Throughout this document, values are a machine-learned model's estimates of what the named functional would produce, not calculations or measurements. Some random noise has been added.

Applied to an extra Co atom between lattice sites paired with C substituting for O at nearest-neighbour distance in bixbyite Y2O3, ML-predicted HSE06 gives the pairing energy (isolated neutral defects minus neutral pair, positive if bound) as 5.82 eV.
Entry for BAs (F-43m) containing the Pt_B substitutional defect and interstitial Zn as nearest neighbours: ML-predicted HSE06 pair dissociation energy (energy needed to split the neutral pair into isolated neutral defects) = 1.1 eV.
For reference, the ML-predicted HSE06 pair binding energy (neutral charge states, negative if unbound) for the O interstitial directly beside the Fe interstitial in β-Si3N4 is 3.75 eV.
The ML-predicted HSE06 pair dissociation energy (energy needed to split the neutral pair into isolated neutral defects) for one Pt atom in place of a host Hf atom adjacent to Ti at an interstitial site in hafnon, HfSiO4 is 9.06 eV.
The binding energy (separated minus paired, all defects neutral) obtained with ML-predicted HSE06 for one Re atom in place of a host Ga atom in the first coordination shell of one Zn atom in place of a host In atom in InGaAs2 (P-4m2) is about 0.3 eV.
